Surrogate-model predictions

Within ML-HSE, As on N's site next to W on Ga's site in wurtzite GaN in P63mc is found to have a pairing energy for As_N^0 + W_Ga^+ → (As_N-W_Ga)^+ (positive = bound) of 0.51 eV. Within ML-estimated HSE, a substitutional F impurity at the O site paired with a substitutional Ag impurity at the Ti site in rutile TiO2 is found to have a pairing energy for Ag_Ti^0 + F_O^+ → (Ag_Ti-F_O)^+ (positive = bound) of 0.3 eV. Within estimated HSE, a substitutional Mg impurity at the Ge site paired with a substitutional Fe impurity at the Ge site in argutite (GeO2) is found to have a pairing energy for Fe_Ge^0 + Mg_Ge^0 → (Fe_Ge-Mg_Ge)^0 (positive = bound) of 1.23 eV. Within estimated HSE, Sb on Si's site next to a vacancy of Si in beta-Si3N4 in P63/m is found to have a pairing energy for Sb_Si^+ + V_Si^4- → (Sb_Si-V_Si)^3- (positive = bound) of 3.04 eV. Within ML-predicted HSE, a Cu interstitial defect paired with a substitutional Al impurity at the Hf site in ferroelectric orthorhombic HfO2 is found to have a pairing energy for E_F at midgap (positive = bound) of 0.96 eV. Within ML-estimated HSE, a substitutional Ti impurity at the Si site paired with a substitutional Te impurity at the Si site in 4H-SiC is found to have a pairing energy for E_F at the CBM (positive = bound) of 0.5 eV. Within ML-estimated HSE, a substitutional Sn impurity at the Ga site paired with a substitutional Sb impurity at the Ga site in ZnGaInO4 in P2/m, No. 10 (ordered mixed crystal) is found to have a pairing energy for Sb_Ga^2+ + Sn_Ga^+ → (Sb_Ga-Sn_Ga)^3+ (positive = bound) of -0.72 eV. A vanadium interstitial defect paired with a substitutional Si impurity at the B site in cubic BAs was studied in ML-predicted HSE, where its pairing energy for Si_B^+ + vanadium_i^0 → (Si_B-vanadium_i)^+ (positive = bound) equals 0.16 eV. A substitutional S impurity at the As site paired with a substitutional Na impurity at the Ga site in ZB GaAs was studied in ML-HSE, where its pairing energy for Na_Ga^2- + S_As^+ → (Na_Ga-S_As)^- (positive = bound) equals 1.25 eV. A substitutional Ba impurity at the Zn site paired with a substitutional Al impurity at the Zn site in wurtzite ZnO was studied in ML-HSE, where its pairing energy for E_F at the VBM (positive = bound) equals 0.14 eV. Within surrogate HSE, Bi on C's site next to interstitial N in C in Fd-3m is found to have a pairing energy for E_F at the CBM (positive = bound) of 0.44 eV. Within ML-HSE, a substitutional Si impurity at the Al site paired with a substitutional Fe impurity at the Al site in alpha-Al2O3 in R-3c, No. 167 is found to have a pairing energy for neutral pair from neutral constituents (positive = bound) of 4.03 eV. Within ML-predicted HSE, a substitutional Nb impurity at the Ga site paired with a substitutional Cu impurity at the Ga site in monoclinic Ga2O3 is found to have a pairing energy for Cu_Ga^2- + Nb_Ga^+ → (Cu_Ga-Nb_Ga)^- (positive = bound) of 1.11 eV. Within surrogate HSE, a substitutional Ti impurity at the Hf site paired with a substitutional Fe impurity at the Zr site in ordered Hf0.5Zr0.5O2 in Pc, No. 7 (ordered mixed crystal) is found to have a pairing energy for E_F at midgap (positive = bound) of 0.12 eV. Within ML-estimated HSE, a Zr vacancy paired with a substitutional Y impurity at the Zr site in monoclinic ZrO2 is found to have a pairing energy for Y_Zr^- + V_Zr^0 → (Y_Zr-V_Zr)^- (positive = bound) of 0.34 eV. A substitutional Ga impurity at the In site paired with a substitutional C impurity at the P site in zinc-blende InP in F-43m, No. 216 was studied in ML-predicted HSE, where its pairing energy for neutral pair from neutral constituents (positive = bound) equals -0.07 eV. Within ML-predicted HSE, a Cl interstitial defect paired with a substitutional Si impurity at the In site in bixbyite In2O3 is found to have a pairing energy for E_F at midgap (positive = bound) of 0.3 eV. A substitutional La impurity at the Mg site paired with a substitutional Cu impurity at the Mg site in MgO in Fm-3m, No. 225 was studied in ML-estimated HSE, where its pairing energy for neutral pair from neutral constituents (positive = bound) equals 3.54 eV. Si on Mo's site next to interstitial Cu in 2H-MoS2 in P63/mmc was studied in estimated HSE, where its pairing energy for neutral pair from neutral constituents (positive = bound) equals 1.75 eV. Within surrogate HSE, a substitutional Na impurity at the Si site paired with a substitutional Ga impurity at the Si site in sinoite (Si2N2O) is found to have a pairing energy for E_F at the CBM (positive = bound) of -1.87 eV. A H interstitial defect paired with a substitutional Sc impurity at the Cd site in sphalerite-type CdTe was studied in ML-HSE, where its pairing energy for Sc_Cd^+ + H_i^- → (Sc_Cd-H_i)^0 (positive = bound) equals 0.67 eV. Within estimated HSE, a substitutional Pt atom paired with a substitutional Au atom in diamond cubic Si in Fd-3m, No. 227 is found to have a pairing energy for neutral pair from neutral constituents (positive = bound) of 1.48 eV. Within ML-estimated HSE, an Al vacancy paired with a substitutional Ba impurity at the Al site in w-AlN is found to have a pairing energy for Ba_Al^- + V_Al^2- → (Ba_Al-V_Al)^3- (positive = bound) of 0.47 eV. A Ni interstitial defect paired with a substitutional Sn atom in diamond-cubic Ge in Fd-3m, No. 227 was studied in ML-HSE, where its pairing energy for neutral pair from neutral constituents (positive = bound) equals -0.03 eV. A substitutional S impurity at the Se site paired with a substitutional C impurity at the Se site in 2H-WSe2 was studied in estimated HSE, where its pairing energy for E_F at the CBM (positive = bound) equals 0.07 eV. Within ML-predicted HSE, a substitutional Fe impurity at the Si site paired with a substitutional B impurity at the Zr site in zircon-type ZrSiO4 is found to have a pairing energy for B_Zr^+ + Fe_Si^+ → (B_Zr-Fe_Si)^2+ (positive = bound) of 0.79 eV. Within surrogate HSE, Cu on B's site next to Cu on B's site in h-BN in P63/mmc is found to have a pairing energy for Cu_B^2- + Cu_B^2- → (Cu_B-Cu_B)^4- (positive = bound) of -2.1 eV. Within ML-HSE, a substitutional B impurity at the Ca site paired with a substitutional Al impurity at the Ca site in fluorite CaF2 is found to have a pairing energy for E_F at midgap (positive = bound) of 0.28 eV. Within ML-predicted HSE, a Cr interstitial defect paired with a substitutional Ga impurity at the Si site in quartz (SiO2) in P3221, No. 154 is found to have a pairing energy for E_F at the VBM (positive = bound) of 1.5 eV. A substitutional N impurity at the S site paired with a substitutional Ba impurity at the Zn site in cubic ZnS was studied in ML-HSE, where its pairing energy for Ba_Zn^0 + N_S^- → (Ba_Zn-N_S)^- (positive = bound) equals 0.45 eV.